Surrogate-model predictions

[ML-r2SCAN] HfO2, Ru interstitial carrying total charge +3, monoclinic: activation energy for migration = 3.42 eV
[ML-predicted HSE06] 4H-SiC, Si-site Sc with an adjacent Si vacancy carrying total charge -2: migration energy = 3.71 eV